Predictions of a model fitted to DFT:

The (0 1 0) facet of lanthanum niobium oxide LaNbO4 in C2/c, #15 was studied in ML-r2SCAN, where its predicted Eg,surf equals 4.28 eV.